Q: What does ML-r2SCAN meta-GGA give for an Y₃Au₂/ZnTe(110) stack?
A: The interface energy E_int is -0.94 J/m².

Task: estimate the ML-HSE06 with spin–orbit coupling result for the junction between In₀.₅Al₀.₅As₀.₁₈₇₅P₀.₈₁₂₅ and ZnTe₀.₃₇₅S₀.₆₂₅, (110) orientation, at the in-plane lattice constant of InP (remark: this method failed a lab check).
Answer: valence band offset ΔEv (positive if lower in ZnS₀.₆₂₅Te₀.₃₇₅) -0.10 eV

Task: estimate the ML-r2SCAN meta-GGA result for Ca₃Ni₄Si₂ (space group No. 12).
Answer: Drude plasma frequency 4.02 eV

Q: What does ML-r2SCAN meta-GGA give for Rb6AlCuO6 (space group P-1)?
A: The shear elastic modulus is 14.2 GPa.

Q: What does ML-r2SCAN meta-GGA give for NiSb2 on AlGaAs2(110)?
A: The interface energy E_int is 0.88 J/m².

Task: estimate the ML-r2SCAN+rVV10 result for glassy Ti₀.₅₉Ga₀.₂₈Zr₀.₁₃O₁.₈₆ (remark: a learned potential made the glass).
Answer: elastic modulus (E) 123 GPa

Task: estimate the ML-r2SCAN meta-GGA result for Rb₄Tc₆S₁₃ (space group No. 15).
Answer: formation energy from the elements -0.98 eV per atom

Task: estimate the ML-HSE06 with spin–orbit coupling result for the junction between Zn₀.₆₈₇₅Mg₀.₃₁₂₅O and GaN, (0001) orientation, at the in-plane lattice constant of GaN (remark: this method failed a lab check).
Answer: valence band offset ΔEv (positive if lower in GaN) -0.20 eV

Task: estimate the ML-r2SCAN meta-GGA result for the (110) surface of Y6Ir3Ti (space group P21/m).
Answer: E_vac − EF 3.13 eV

Q: What does ML-r2SCAN meta-GGA give for Sr₂₈Cr₂Si₈Ge₂₁ (space group No. 86)?
A: The predicted electronic band gap is 0.00 eV.

Q: What does ML-r2SCAN with HSE06 band edges give for Cr on Mg's site in Mg3MoN4 (space group Pmn21) (in the growth that favours it most) (remark: further charges may be stable)?
A: The defect formation energy at mid-gap is 1.43 eV.

Q: What does ML-r2SCAN meta-GGA give for Mg₃FeGeIr₂Ru (space group No. 216)?
A: The shear elastic modulus is 79 GPa.

Task: estimate the ML-r2SCAN meta-GGA result for fergusonite thulium niobate.
Answer: electron effective mass m* 2.06 m_0

Q: What does ML-r2SCAN+rVV10 with HSE06 band edges give for CuPd(110) on top of LaPO₄(010)?
A: The Schottky barrier height for electrons is 3.98 eV.

Task: estimate the ML-r2SCAN+rVV10 result for glassy Zr₀.₆₆Ga₀.₂₉Ti₀.₀₅O₁.₈₆ (remark: a learned potential made the glass).
Answer: energy of formation -3.23 eV per atom

Task: estimate the ML-r2SCAN+U result for Rb₃MnO₄ (space group No. 44).
Answer: predicted electronic band gap 2.34 eV

Q: What does ML-r2SCAN meta-GGA give for crystalline W3Ru on amorphous SiO2 (remark: a learned potential made the glass; this method failed a lab check)?
A: The effective metal work function is 4.45 eV.

Q: What does ML-r2SCAN with hybrid band edges give for amorphous HfSrO3 on Si (remark: a learned potential made the glass; this method failed a lab check)?
A: The conduction band discontinuity (HfSrO₃ minus Si) is 1.47 eV.

Task: estimate the ML-r2SCAN meta-GGA result for Ru₃Se₈ (space group No. 148).
Answer: bulk elastic modulus 97 GPa

Q: What does ML-r2SCAN meta-GGA give for the (001) surface of Mg5Cu6Zn (space group Immm)?
A: The E_vac − EF is 3.96 eV.

Q: What does ML-r2SCAN meta-GGA give for Cr at infinite dilution in palladium (space group No. 217)?
A: The heat of solution with respect to the pure elemental solute is -0.71 eV.

Task: estimate the ML-r2SCAN meta-GGA result for zinc hexafluorogermanate (space group No. 148).
Answer: formation energy from the elements -2.66 eV per atom

Q: What does ML-HSE06 with spin–orbit coupling give for the junction between GaSb₀.₈₁₂₅As₀.₁₈₇₅ and AlSb₀.₅As₀.₅, (001) orientation, at the in-plane lattice constant of InP (remark: this method failed a lab check)?
A: The valence band offset ΔEv (positive if lower in AlAs₀.₅Sb₀.₅) is 0.79 eV.

Q: What does ML-r2SCAN+rVV10 give for SbAs (space group C2/m)?
A: The formation energy from the elements is 0.03 eV per atom.

Q: What does ML-HSE06 hybrid DFT give for Rb3Cd2HgN2F15 (space group R-3)?
A: The ε_inf is 2.20.

Q: What does ML-r2SCAN meta-GGA give for the (113) surface of Ni14GeSi (space group P4/mmm)?
A: The E_vac − EF is 4.87 eV.

Task: estimate the ML-r2SCAN+rVV10 result for Na₃Bi₃NpS₈ (space group No. 166).
Answer: mh* 2.49 m_0

Task: estimate the ML-r2SCAN+rVV10 with HSE06 band edges result for Pd(001) on TiO2(101) (rutile structure).
Answer: Schottky barrier height for electrons 0.85 eV

Task: estimate the ML-r2SCAN+rVV10 with HSE06 band edges result for cubic SiC₂N₄(100) grown on orthorhombic LaYO₃(001), coincidence cell 2.
Answer: valence band offset ΔEv (positive if lower in LaYO₃) -0.17 eV

Task: estimate the ML-r2SCAN+rVV10 result for cubic Co₂MnSi(111) with a cubic Al(111) overlayer (remark: this method failed a lab check).
Answer: W_sep 4.44 J/m²

Task: estimate the ML-r2SCAN meta-GGA result for an AuPb₃/H-terminated diamond(111) stack.
Answer: interface energy E_int -0.64 J/m²

Task: estimate the ML-HSE06 hybrid DFT result for Ba4AsN (space group P2/m).
Answer: predicted electronic band gap 0.00 eV